Calculated results with some random noise added

Within approximate HSE06, C on O's site next to interstitial H in HfO2 (space group Pca21) (remark: C_O–H_i(+5) may not be converged; the host may rearrange around C_O(+4)) is found to have a pairing energy (C_O⁺⁴ + Hᵢ⁺¹ -> (C_O–Hᵢ)⁺⁵, positive if bound) of -0.51 eV.

The P–F complex (P_C–F_C) in 4H-silicon carbide (space group #186) was studied in approximate HSE06, where its pairing energy (F_C⁻¹ + P_C⁺¹ -> (F_C–P_C)⁰, positive if bound) equals 1.63 eV.